Machine-learning estimates, not calculations

{"compound": "beta-gallium oxide", "system": "N_i-H_i", "method": "ML-HSE06", "binding energy (positive if they attract) (Fermi level at the conduction band's bottom) [eV]": 1.53}
{"compound": "wurtzite gallium nitride", "system": "H_i-Si_N", "method": "ML-predicted HSE06", "binding energy (positive if they attract) (Fermi level at the conduction band's bottom) [eV]": 0.64}
{"compound": "monoclinic HfO2", "space_group": "P21/c", "system": "Cu on Hf's site next to Nb on Hf's site", "method": "ML-predicted HSE06", "binding energy (positive if they attract) (Cu_Hf(-3) + Nb_Hf(+1) → Cu_Hf–Nb_Hf(-2)) [eV]": 1.07}
{"compound": "α-alumina", "space_group": "R-3c", "system": "Na_i-C_Al", "method": "ML-HSE06", "binding energy (positive if they attract) (between neutral defects) [eV]": 4.52}